Surrogate-model predictions for possibly hypothetical materials:

Calculations on Pnma TiSi(001) on P63mc AlN(10-10) with ML-r²SCAN+rVV10 with HSE06 band edges (remark: this method failed a lab check) yield an electron barrier of 2.56 eV.
With ML-r²SCAN, we obtain for the (100) Er3Nb7Sb4 surface in C2/m a surface energy of 1.39 J/m2.
With ML-r²SCAN+rVV10 with HSE06 band edges, we obtain for a tetragonal Nb21S8(110) contact to hexagonal NaO(10-10) (remark: this method failed a lab check) an electron barrier of 1.19 eV.
Calculations on the V_Ag^0 defect in Ag8Al5B4 in Cmmm (under silver-rich conditions) with ML-r²SCAN yield a formation energy of 0.41 eV.
Calculations on Na3ZnH5 in I4/mcm (T = 300 K) with ML-r²SCAN yield an isotopically pure lattice thermal conductivity of 1.72 W/(m K).
With ML-r²SCAN, we obtain for the (001) NaLi2Fe4N3S surface in P4mm a surface energy of 0.40 J/m2.
With ML-r²SCAN+D3, we obtain for a-Ge11S89 (remark: a learned potential made the glass) a formation energy of -0.05 eV/atom.
Calculations on AgMg(110) on ZnTiO3(10−14) (ilmenite structure) with ML-r²SCAN+rVV10 (remark: this method failed a lab check) yield a work of separation of 1.36 J/m².
Calculations on a-MgSiOxNy (Mg:Si = 51:49, O:N = 89:11) with an ML model of a learned potential yield a density of 2.71 g/cm³.
Calculations on amorphous Si17Ge17Ag8Se58 with ML-r²SCAN with HSE06's shift (remark: a learned potential made the glass; this method failed a lab check) yield an estimated Tauc gap of 1.54 eV.
Calculations on Pmn21 Cu2MgSiSe4(010) on P21 HfZrO4(001) [ferroelectric hafnia (100)] with ML-r²SCAN+rVV10 with HSE06 band edges yield a valence offset (film less substrate) of 3.07 eV.
Calculations on Co3Te2As3IrO18 in P-31c with ML-r²SCAN+U yield a hole mass of 7.0 m_e.
Calculations on Rb2MnSnSe4 in I-4 with ML-HSE06 yield an estimated band gap of 2.35 eV.
With ML-r²SCAN, we obtain for the (10-11) Pd2As3 surface in R-3 a surface energy of 0.72 J/m2.
Calculations on K3Nb6SBr17 in C2/c with ML-r²SCAN+rVV10 and HSE06 yield an electronic permittivity of 5.25.
With ML-r²SCAN+rVV10, we obtain for EuMgZn2Si2Sb12 in Cm an estimated band gap of 0.00 eV.
Calculations on amorphous In2O3 on Ge with ML-r²SCAN with hybrid band edges (remark: a learned potential made the glass; this method failed a lab check) yield an electron barrier of -0.86 eV.
With ML-r²SCAN, we obtain for Mn3Pt on amorphous SiO2 (remark: a learned potential made the glass) a unrelaxed work of separation of 0.93 J/m².
Calculations on InCuSbSe in R3m with ML-r²SCAN+rVV10 yield an estimated band gap of 0.00 eV.
Calculations on Ti3Pd5 on Ge(100) with ML-r²SCAN with HSE06 band edges (remark: this method failed a lab check) yield an electron barrier of 0.54 eV.
With ML-r²SCAN with HSE06's shift, we obtain for a-SiAlOxNy (Si:Al = 80:20, O:N = 30:70) (remark: a learned potential made the glass; this method failed a lab check) an estimated Tauc gap of 4.90 eV.
With ML-r²SCAN, we obtain for a-Si0.34Zn0.26Sn0.25Bi0.15O1.665 (remark: a learned potential made the glass) a static dielectric constant of 11.3.
With ML-HSE06+D3, we obtain for PbCuO3 in R-3 an estimated band gap of 0.90 eV.
With ML-r²SCAN+rVV10, we obtain for 1L-ZrS3 on a Cu3Au(111) electrode a unrelaxed work of separation of 1.08 J/m².